# Output of a DFT surrogate for known or invented materials

Calculations on zinc-blende AlSb(110) on rhombohedral Ba2NF(10-14) with ML-r2SCAN+rVV10 yield a shortest interatomic distance across the interface of 1.8 Å. Calculations on hexagonal TaSi2(10-11) on orthorhombic PdS2(001) with ML-r2SCAN+rVV10 yield a shortest interatomic distance across the interface of 2.2 Å. With ML-r2SCAN+rVV10, we obtain for cubic ZrIr3(100) on cubic RbHgF3(100) a shortest interatomic distance across the interface of 2.1 Å. With ML-r2SCAN+rVV10, we obtain for orthorhombic CaTi2O4(001) on tetragonal AlInP2(112) [zincblende (110)] a shortest interatomic distance across the interface of 2.0 Å. With ML-r2SCAN+rVV10, we obtain for tetragonal Sn(100) on trigonal CaMg2As2(0001) a shortest interatomic distance across the interface of 2.9 Å. With ML-r2SCAN+rVV10, we obtain for B2 PrMg(110) on rhombohedral AgScO2(0001) a shortest interatomic distance across the interface of 2.2 Å. Calculations on C15 YNi2(110) on orthorhombic PbZrO3(100) with ML-r2SCAN+rVV10 yield a shortest interatomic distance across the interface of 2.0 Å. With ML-r2SCAN+rVV10, we obtain for C2/m TaAs2(20-1) on Fm-3m Cu(100), fit 2 a shortest interatomic distance across the interface of 2.3 Å. With ML-r2SCAN+rVV10, we obtain for Pm-3m BaZrO3(100) on Fdd2 Au2O3(010) a shortest interatomic distance across the interface of 2.0 Å. With ML-r2SCAN+rVV10, we obtain for hexagonal CaAgAs(10-10) on orthorhombic LaYO3(001) a shortest interatomic distance across the interface of 2.1 Å. Calculations on hexagonal PdTe(10-11) on cubic InP(111)B with ML-r2SCAN+rVV10 yield a shortest interatomic distance across the interface of 2.3 Å. Calculations on Pm-3m Ba3SnO(100) on I4/mmm Ba2SnO4(001) with ML-r2SCAN+rVV10 yield a shortest interatomic distance across the interface of 2.6 Å.